Neural-network predictions for real and hypothetical materials:

[ML-r²SCAN+rVV10 with HSE06 band edges] Pm-3m NiAl(110) on P-4m2 AlGaAs2(001) [zincblende (100)] (remark: this method failed a lab check): φBn = 1.03 eV